Within ML-r²SCAN, the (101) surface of Y3Hf3TiVAg4 [I4/mmm] is found to have a surface energy per unit area of 1.5 J m⁻².
C9H12BrN3O4Se [P-1, triclinic] was studied in ML-r2SCAN+rVV10, where its me* equals 6 m_0.
monolayer WSe2 on W(110) was studied in ML-r2SCAN+rVV10 with HSE06 band edges (remark: this method failed a lab check), where its Schottky barrier Φn equals 0.8 eV.
Within ML-r²SCAN, RhNi17PtIn36Sn5 [P1, triclinic] is found to have a formation energy per atom of -0.2 eV/atom.
Within ML-r2SCAN+U, BiCrGeO5 [C2/c] is found to have a me* of 1.2 m_0.
Within ML-r²SCAN, Rb2GeTe5 (110) [I4/mcm, tetragonal] is found to have a valence band maximum below the vacuum level of 3.2 eV.
the junction between In0.75Al0.25As0.8125P0.1875 and AlAs on a (001) InP substrate was studied in ML-HSE06 with spin–orbit coupling (remark: this method failed a lab check), where its Ev(In0.75Al0.25As0.8125P0.1875) - Ev(AlAs) equals 0.2 eV.
Within ML-r²SCAN, Y4LaIr [I4/m] is found to have a shear elastic modulus of 21 GPa.
a VPt/CdS(0001) Schottky contact was studied in ML-r2SCAN with HSE06 band edges (remark: this method failed a lab check), where its Schottky barrier Φn equals 0.0 eV.
Within ML-r²SCAN, the Ti-Rh-Pt compound Ti6RhPt5 [Pmc2_1, orthorhombic] is found to have an ωp of 3.1 eV.
Within ML-r2SCAN+rVV10, monolayer WSe2 on Rh(100) is found to have an unrelaxed work of separation W_sep of 1.4 J m⁻².
Within ML-r2SCAN with HSE06 band edges, a NbPtSi/CdZnTe2(001) Schottky contact (remark: this method failed a lab check) is found to have a Schottky barrier Φn of 0.9 eV.
Within ML-r2SCAN+rVV10, AsH13Se2S6O [P-1, triclinic] is found to have a me* of 1.3 m_0.
the Ni-Pt-Au compound Ni2Pt3Au [P4/mmm, tetragonal] was studied in ML-r²SCAN, where its shear elastic modulus equals 67 GPa.
Cd7CaAl12GeO24 [R3m, rhombohedral] was studied in ML-r²SCAN, where its formation energy per atom equals -2.6 eV/atom.
Within ML-r2SCAN+rVV10, C28H32O4V2 [P-1] is found to have a predicted Eg of 2.1 eV.
the lithium beryllium chloride Li2BeCl4 [R-3, rhombohedral] was studied in ML-HSE, where its predicted Eg equals 7.5 eV.
A dilute Si dopant in tin [R-3m, rhombohedral] was studied in ML-r2SCAN+rVV10, where its solution enthalpy referenced to the pure solute element equals 0.9 eV.
Within ML-r²SCAN, HgInGaSe2S2 [C2, monoclinic] is found to have a formation energy per atom of -0.6 eV/atom.
Al6H3FeSr2O5 [Immm, orthorhombic] was studied in ML-r2SCAN+rVV10, where its bulk modulus B equals 91 GPa.
The (101) surface plane of Ta-Pt-Zn compound Ta2Pt9Zn [P4/mmm, tetragonal] was studied in ML-r²SCAN, where its surface energy per unit area equals 2.2 J m⁻².
Within ML-r²SCAN, Cu4RePt2Pb2I24 [C2/m, monoclinic] is found to have a formation energy per atom of -0.3 eV/atom.
A neutral Ag vacancy defect (VAg) in Ag2CdGeTe2S2 [C2, monoclinic] (μ_Ag at the Ag-rich limit) was studied in ML-r2SCAN+rVV10, where its formation enthalpy equals 0.4 eV.
Within ML-r2SCAN+rVV10, PdTe (2L) (remark: this method failed a lab check) is found to have an ideal work of separation of 0.76 J m⁻².
Within ML-r²SCAN, a dilute Mn solute in Si [I41/amd] is found to have a solution enthalpy referenced to the pure solute element of 0.3 eV.
Within ML-RPBE, the (12-32) surface plane of Ba-Pt-Cu-Zn compound BaPt12Cu21Zn2 [R-3, rhombohedral] is found to have a RPBE Ead(OH) of -0.2 eV.
melt-quenched amorphous Se62Sn28Sr10 was studied in ML-r2SCAN+rVV10 (remark: a learned potential made the glass), where its density ρ equals 5.1 g/cm^3.
Within ML-r2SCAN+rVV10, ZrIn2GeBi2O10 [P2_1/c, monoclinic] is found to have a bulk modulus B of 119 GPa.
The (102) surface plane of magnesium cadmium zinc selenide Mg2CdZnSe4 [I-42m, tetragonal] was studied in ML-r2SCAN+rVV10, where its valence band maximum below the vacuum level equals 6.2 eV.
Within ML-r2SCAN with HSE06 band edges, a Zn-on-Ga antisite defect (ZnGa) in zinc thiogallate [Fd-3m, cubic] (remark: further charges may be stable) is found to have an acceptor ionization energy (0/-1) of 0.5 eV.
the strontium lanthanum antimonide SrLa2Sb6 [P6/mmm, hexagonal] was studied in ML-DFT-LDA, where its formation energy per atom equals -0.8 eV/atom.
The (010) surface plane of lanthanum manganese oxide LaMn2O5 [Pbam, orthorhombic] was studied in ML-r2SCAN+U, where its surface energy per unit area equals 1.4 J m⁻².